Rough figures, taken from calculations and perturbed at random.

Property: binding energy (positive if they attract) (between neutral defects); system: the P<sub>Se</sub>-H<sub>i</sub> complex in 2H-WSe<sub>2</sub>; approximate hybrid DFT (HSE06) value: 2.30 eV.
For reference, the approximate hybrid DFT (HSE06) migration barrier (in all three dimensions) for V<sub>Ti</sub>-mediated Al<sub>Ti</sub> diffusion in rutile TiO<sub>2</sub> (-5 charge state) (remark: The guest and the vacancy have formal charges of one sign, so they may repel, and be kept together only by the definition) is 1.3 eV.
Estimated hole barrier from the first layer into the second for Zn0.3125Cd0.6875S/ZnSe on GaAs(001) (approximate HSE06 with spin–orbit coupling): -0.44 eV.
Applied to V<sub>Rh</sub>-mediated Mg<sub>Rh</sub> diffusion in fcc Rh, approximate DFT (r2SCAN) gives the solute-vacancy binding energy (positive if they attract) as 0.1 eV.
For the shift of the electron barrier for Sb for Si in plane 4 (site 1, with 4 Si as neighbours) at a contact of amorphous Mo0.33Si0.67 on Si, sample 2, the approximate HSE06 with spin–orbit coupling value is -0.8 eV.
According to approximate hybrid DFT (HSE06), the migration barrier (in all three dimensions) for Cr migration by the interstitial mechanism in BN (F-43m, zinc-blende, charge 0) (remark: At the highest saddle the closed shell isn't the lowest electronic state) equals about 4.29 eV.
For reference, the approximate r2SCAN with HSE06 band edges electron barrier for Mg in contact with GaN(0001) (remark: this method failed its lab check) is 1.72 eV.
If you need the segregation energy (from the interior of Si0.75Ge0.25) for Te_Ge or Te_Si at the interface between Si and the Si<sub>0.75</sub>Ge<sub>0.25</sub>(001) substrate (1.66×10¹⁴/cm²) (remark: the alloy is an ordered stand-in), approximate DFT (r2SCAN) gives -0.02 eV.
For the Ru (11-24) grain boundary with C at interstitial site 3, approximate DFT (r2SCAN) gives the segregation energy per defect as about -0.5 eV.
